ML-DFT-HSE06 predicts that FrCsMg3F8 (C2/m) has an estimated electronic band gap Eg with SOC included of 8.44 eV.